Estimated by a model fitted to DFT

We ran ML-predicted HSE06 on the first-neighbour pair formed by the Cu_Hf substitutional defect and one Zr atom in place of a host Hf atom in monoclinic HfO2 (remark: shallow levels aren't counted) and found that its energy of the 0/-1 transition above the valence band top is 0.94 eV.